Machine-learning estimates, not calculations

## hexagonal WC (11-20)/orthorhombic Bi2Al4O9 (010)
surrogate r2SCAN+rVV10 results
remark: this method failed a lab check: work of separation
work of separation: 1.4 J m-2

## cubic BaF2 (111)/cubic ScN (100)
surrogate r2SCAN+rVV10 results
work of separation: 0.5 J m-2